ML estimates for possibly hypothetical materials (not calculations).

| Compound | Symmetry | Method | (ρλ)_max (worst transport axis) [×10⁻¹⁶ Ω m²] |
|---|---|---|---|
| SrMgNi2Ge2 | No. 164 | ML-DFT-r2SCAN | 65 |
| Bi4IrRuO10 | No. 12 | ML-r2SCAN+rVV10 | 311 |
| Pt8Cd2As | Immm | ML-DFT-r2SCAN | 20.2 |
| ScRuRh2B | No. 123 | ML-DFT-r2SCAN | 14.6 |
| Ca2Au4GeSi | No. 164 | ML-DFT-r2SCAN | 28.8 |
| Ru3Sn7 | No. 1 | ML-DFT-r2SCAN | 66 |
| ScY4W | No. 12 | ML-DFT-r2SCAN | 46.2 |
| Sc3Ni | No. 71 | ML-DFT-r2SCAN | 20.5 |
| La3Au3Sc | No. 12 | ML-DFT-r2SCAN | 32.7 |
| CaMgPt2Si2 | No. 35 | ML-DFT-r2SCAN | 24.7 |
| ScTiAgGa | No. 99 | ML-DFT-r2SCAN | 34.4 |
| Ni2AuP4 | No. 139 | ML-DFT-r2SCAN | 20.0 |
| CeFe4In8 | No. 139 | ML-DFT-r2SCAN | 25.1 |
| Pd5P | No. 12 | ML-DFT-r2SCAN | 17.7 |
| V2Tc | No. 63 | ML-DFT-r2SCAN | 11.4 |
| Ti3ZrIr12 | P4/mmm | ML-DFT-r2SCAN | 10.1 |
| Sr2FeIr3Sn4 | No. 147 | ML-DFT-r2SCAN | 61 |
| Ir3Re8 | C2/m | ML-DFT-r2SCAN | 11.6 |
| La5Ir2In | No. 123 | ML-DFT-r2SCAN | 26.1 |
| LaPt3As | No. 129 | ML-DFT-r2SCAN | 23.9 |
| Ba5HfTi4C15 | No. 8 | ML-DFT-r2SCAN | 188 |
| Sr5Pd4Ir | No. 123 | ML-DFT-r2SCAN | 38.8 |
| La2Ga3Al | Fmmm | ML-DFT-r2SCAN | 24.6 |
| MgCoP | No. 62 | ML-DFT-r2SCAN | 25.7 |
| In3Ga3Sn | R-3 | ML-DFT-r2SCAN | 13.6 |
| InTiWN2 | No. 99 | ML-DFT-r2SCAN | 67 |
| SCu3Ge2 | No. 83 | ML-DFT-r2SCAN | 25.7 |
| AlGaPt2 | P4/mmm | ML-DFT-r2SCAN | 14.7 |
| La2Mg4MnCu | No. 38 | ML-DFT-r2SCAN | 46.4 |
| VWIr2 | No. 123 | ML-DFT-r2SCAN | 6.7 |
| HfTi8CN5F2 | No. 164 | ML-DFT-r2SCAN | 38.0 |
| Ga3Ag6SnAs8Rh | No. 55 | ML-DFT-r2SCAN | 85 |